Surrogate-model predictions

ML-estimated HSE06 gives Hf on Ga's site next to Zr on Ga's site in wurtzite GaN in P63mc a pair binding energy (> 0 is attractive) for (Hf(Ga)-Zr(Ga))^• from Hf(Ga)^• + Zr(Ga)^• + e⁻ of -0.19 eV.